Surrogate-model predictions

surrogate HSE06 run on alpha-quartz SiO2, complex of Na replacing a Si atom and S on the O site finished: energy released by the reaction Na_Si(-1) + S_O(0) → Na_Si–S_O(-1) = 4.19 eV
ML-predicted HSE06 run on 4H-SiC, Si monovacancy immediately neighbouring Co at an interstitial site finished: binding energy (positive if they attract) (between neutral defects) = 4.65 eV
ML-HSE06 run on polar orthorhombic HfO2, Ta on Hf's site next to Te on O's site finished: binding energy (positive if they attract) (Ta_Hf(-3) + Te_O(0) → Ta_Hf–Te_O(-3)) = 1.3 eV
surrogate HSE06 run on β-Ga2O3, complex of a Li atom occupying a Ga site and a N atom at an interstitial site finished: binding energy (positive if they attract) (Li_Ga(-1) + N_i(+2) → Li_Ga–N_i(+1)) = 2.57 eV
ML-estimated HSE06 run on wurtzite GaN, extra C atom between lattice sites paired with N at an interstitial site at nearest-neighbour distance finished: association energy for C_i(0) + N_i(+1) → C_i–N_i(+1) = 2.82 eV